ML estimates for real and hypothetical materials (not calculations):

With ML-r2SCAN+rVV10, we obtain for amorphous Hf84Zr16 oxynitride with 41% N (remark: a learned potential made the glass) an E of 163 GPa. Calculations on amorphous SiKZnOx (Si:K:Zn = 76:16:8) with ML-r2SCAN+rVV10 (remark: a learned potential made the glass) yield an E of 48.5 GPa. With ML-r2SCAN+rVV10, we obtain for amorphous In45B37Si18 oxide (remark: a learned potential made the glass) an E of 78 GPa. Calculations on amorphous strontium potassium oxynitride (Sr0.93K0.07O0.483N0.322) with ML-r2SCAN+rVV10 (remark: a learned potential made the glass) yield an E of 39.0 GPa. Calculations on amorphous Mg0.35Zn0.31Ga0.21In0.13Ox with ML-r2SCAN+rVV10 (remark: a learned potential made the glass) yield an E of 107 GPa. With ML-r2SCAN+rVV10, we obtain for amorphous Te0.65Nb0.23Al0.12Ox (remark: a learned potential made the glass) an E of 55 GPa. With ML-r2SCAN+rVV10, we obtain for amorphous Sn47Ge41Si12 oxide (remark: a learned potential made the glass) an E of 82 GPa. With ML-r2SCAN+rVV10, we obtain for amorphous Ga–Ge–Te (15 at.% Ga, 12 at.% Ge and 73 at.% Te) (remark: a learned potential made the glass) an E of 22.3 GPa. With ML-r2SCAN+rVV10, we obtain for amorphous Zr46Al24Ti18Pb12 oxide (remark: a learned potential made the glass) an E of 114 GPa. Calculations on amorphous Ge18Sb6Se44Te32 with ML-r2SCAN+rVV10 (remark: a learned potential made the glass) yield an E of 16.6 GPa. Calculations on amorphous In0.38Sn0.34Zr0.14Al0.14Ox with ML-r2SCAN+rVV10 (remark: a learned potential made the glass) yield an E of 123 GPa. With ML-DFT-r2SCAN, we obtain for amorphous Zr34B51Ta8W7 (remark: a learned potential made the glass; the modulus is about 15% above a fully relaxed glass's) an E of 211 GPa. With ML-r2SCAN+rVV10, we obtain for amorphous Si0.45Zr0.29P0.26Ox (remark: a learned potential made the glass) an E of 67 GPa. Calculations on amorphous BCH (atomic ratio B:C:H = 23:59:18, mass density 2.401 g cm⁻³) with ML-r2SCAN+rVV10 (remark: a learned potential made the glass) yield an E of 318 GPa. With ML-r2SCAN+rVV10, we obtain for amorphous Co–H (91 at.% Co and 9 at.% H, mass density 2.046 g cm⁻³) (remark: a learned potential made the glass) an E of 157 GPa. With ML-r2SCAN+rVV10, we obtain for amorphous Si69Mo31 oxynitride with 50% N (remark: a learned potential made the glass) an E of 138 GPa. Calculations on amorphous Ir–Si (57 at.% Ir and 43 at.% Si, mass density 2.890 g cm⁻³) with ML-r2SCAN+rVV10 (remark: a learned potential made the glass) yield an E of 215 GPa. With ML-r2SCAN+rVV10, we obtain for amorphous Si88Ni12 oxynitride with 50% N (remark: a learned potential made the glass) an E of 158 GPa. With ML-r2SCAN+rVV10, we obtain for amorphous Ge–As–Te–Se (44 at.% Ge, 14 at.% As, 17 at.% Te and 25 at.% Se) (remark: a learned potential made the glass) an E of 31.2 GPa. With ML-r2SCAN+rVV10, we obtain for amorphous Al0.45Si0.33Mg0.22Ox (remark: a learned potential made the glass) an E of 109 GPa. With ML-DFT-r2SCAN, we obtain for amorphous Ni–W (79 at.% Ni and 21 at.% W) (remark: a learned potential made the glass; the modulus is about 15% above a fully relaxed glass's) an E of 153 GPa. Calculations on amorphous aluminum silicon lanthanum barium oxynitride (Al0.6Si0.15La0.13Ba0.12O1.046N0.313) with ML-r2SCAN+rVV10 (remark: a learned potential made the glass) yield an E of 108 GPa. Calculations on amorphous Ta39Ni61 with ML-DFT-r2SCAN (remark: a learned potential made the glass; the modulus is about 15% above a fully relaxed glass's) yield an E of 151 GPa. With ML-r2SCAN+rVV10, we obtain for amorphous Ti0.61Hf0.14Si0.13Lu0.12Ox (remark: a learned potential made the glass) an E of 116 GPa.